Surrogate-model predictions

Q: What does estimated r2SCAN+rVV10 give for Sn (101) [I41/amd] on a BaWO4 (101) [I41/a] substrate (remark: this method failed a lab check: work of separation)?
A: The ideal work of separation (W_sep) is 0.4 J m⁻².

Task: estimate the estimated r2SCAN+rVV10 result for BiO2 (111) [C2/c] on a Cs2TeBr6 (111) [Fm-3m] substrate.
Answer: ideal work of separation (W_sep) 0.3 J m⁻²

Task: estimate the estimated r2SCAN+rVV10 result for HoTl (110) [Pm-3m] on a CdP2 (110) [Pna21] substrate (remark: this method failed a lab check: work of separation).
Answer: ideal work of separation (W_sep) 1.5 J m⁻²

Q: What does estimated r2SCAN+rVV10 give for Ta4N5 (001) [I4/m] on a NaI (100) [Fm-3m] substrate (remark: this method failed a lab check: work of separation)?
A: The ideal work of separation (W_sep) is 0.6 J m⁻².

Task: estimate the estimated r2SCAN+rVV10 result for Y5Ge3 (10-10) [P63/mcm] on a Hf3AlN (010) [Cmcm] substrate.
Answer: ideal work of separation (W_sep) 3.3 J m⁻²

Q: What does estimated r2SCAN+rVV10 give for K2HgO2 (110) [I4/mmm] on an InSe (0001) [R3m] substrate?
A: The ideal work of separation (W_sep) is 0.3 J m⁻².

Q: What does estimated r2SCAN+rVV10 give for PtTe2 (0001) [P-3m1] on a SrMnO3 (111) [Pm-3m] substrate (remark: this method failed a lab check: work of separation)?
A: The ideal work of separation (W_sep) is 0.7 J m⁻².

Task: estimate the estimated r2SCAN+rVV10 result for Ta5Si3 (211) [I4/mcm] on a Mo3Ge (100) [Pm-3n] substrate.
Answer: ideal work of separation (W_sep) 4.5 J m⁻²

Q: What does estimated r2SCAN+rVV10 give for BaPbO3 (121) [Imma] on a Ca3SnO (110) [Pm-3m] substrate?
A: The ideal work of separation (W_sep) is 2.5 J m⁻².

Q: What does estimated r2SCAN+rVV10 give for Nb6C5 (110) [C2/m] on a MoB (001) [I41/amd] substrate?
A: The ideal work of separation (W_sep) is 3.9 J m⁻².

Q: What does estimated r2SCAN+rVV10 give for Fm-3m Co(110) on P3121 AlAsO4(10-12) (remark: this method failed a lab check: work of separation)?
A: The ideal work of separation (W_sep) is 2.1 J m⁻².

Q: What does estimated r2SCAN+rVV10 give for GeSb2Te4 (0001) [R-3m] on a CdF2 (110) [Fm-3m] substrate?
A: The ideal work of separation (W_sep) is 0.4 J m⁻².

Q: What does estimated r2SCAN+rVV10 give for Pm-3m TbZn(110) on P3121 AlAsO4(01-12) (remark: this method failed a lab check: work of separation)?
A: The ideal work of separation (W_sep) is 2.6 J m⁻².

Task: estimate the estimated r2SCAN+rVV10 result for Pm-3m NbRh3(100) on P4/nmm Bi2OS2(001) (remark: this method failed a lab check: work of separation).
Answer: ideal work of separation (W_sep) 2.5 J m⁻²

Task: estimate the estimated r2SCAN+rVV10 result for F-43m ZnS(111)B on P-3m1 SrMg2As2(0001).
Answer: ideal work of separation (W_sep) 1.2 J m⁻²

Task: estimate the estimated r2SCAN+rVV10 result for CoGe (100) [C2/m] on a NbRuSb (110) [F-43m] substrate (remark: this method failed a lab check: work of separation).
Answer: ideal work of separation (W_sep) 3 J m⁻²

Task: estimate the estimated r2SCAN+rVV10 result for CoGa3 (111) [P42/mnm] on a V2GaC (0001) [P63/mmc] substrate.
Answer: ideal work of separation (W_sep) 4.1 J m⁻²

Q: What does estimated r2SCAN+rVV10 give for MoC (10-10) [P-6m2] on a Dy2O3 (110) [Ia-3] substrate (remark: this method failed a lab check: work of separation)?
A: The ideal work of separation (W_sep) is 1.4 J m⁻².

Q: What does estimated r2SCAN+rVV10 give for NdHg (110) [Pm-3m] on a Mo2B (001) [I4/mcm] substrate?
A: The ideal work of separation (W_sep) is 3 J m⁻².

Q: What does estimated r2SCAN+rVV10 give for TaNi2 (001) [I4/mmm] on a NbSi2 (0001) [P6222] substrate?
A: The ideal work of separation (W_sep) is 4.5 J m⁻².

Task: estimate the estimated r2SCAN+rVV10 result for AlInAs2 (001) [P-4m2] [zincblende (100)] on a LiF (100) [Fm-3m] substrate.
Answer: ideal work of separation (W_sep) 0.4 J m⁻²

Task: estimate the estimated r2SCAN+rVV10 result for R-3m NaLuS2(10-14) on P-43m Cu3VSe4(110).
Answer: ideal work of separation (W_sep) 0.8 J m⁻²

Q: What does estimated r2SCAN+rVV10 give for HfRu (100) [Pm-3m] on a Ru7B3 (10-10) [P63mc] substrate?
A: The ideal work of separation (W_sep) is 5.3 J m⁻².

Q: What does estimated r2SCAN+rVV10 give for Mo3Si (110) [Pm-3n] on a CeO2 (110) [Fm-3m] substrate (remark: this method failed a lab check: work of separation)?
A: The ideal work of separation (W_sep) is 2.9 J m⁻².

Q: What does estimated r2SCAN+rVV10 give for P63/mmc Mg(10-10) on Pmmn Cu3Sn(001)?
A: The ideal work of separation (W_sep) is 1.7 J m⁻².

Task: estimate the estimated r2SCAN+rVV10 result for Ge (110) [Fd-3m] on a Ba3V2O8 (0001) [R-3m] substrate.
Answer: ideal work of separation (W_sep) 0.3 J m⁻²

Task: estimate the estimated r2SCAN+rVV10 result for Ge (100) [Fd-3m] on a Pb2OClF (010) [Cmme] substrate.
Answer: ideal work of separation (W_sep) 0.7 J m⁻²

Q: What does estimated r2SCAN+rVV10 give for P-62m Pd2Si(0001) on P-3m1 MgO2H2(0001) (remark: this method failed a lab check: work of separation)?
A: The ideal work of separation (W_sep) is 0.6 J m⁻².

Q: What does estimated r2SCAN+rVV10 give for MgAu (111) [Pm-3m] on a NbIr3 (100) [Pm-3m] substrate?
A: The ideal work of separation (W_sep) is 3.5 J m⁻².

Q: What does estimated r2SCAN+rVV10 give for GeTe (110) [Fm-3m] on a MgAl2O4 (100) [Fd-3m] substrate?
A: The ideal work of separation (W_sep) is 0.7 J m⁻².

Q: What does estimated r2SCAN+rVV10 give for Pnnm PtGe2(110) on P-6m2 NbN(10-10)?
A: The ideal work of separation (W_sep) is 1.2 J m⁻².

Task: estimate the estimated r2SCAN+rVV10 result for Fm-3m NbN(100) on F-43m TbNiSb(100) (remark: this method failed a lab check: work of separation).
Answer: ideal work of separation (W_sep) 1.9 J m⁻²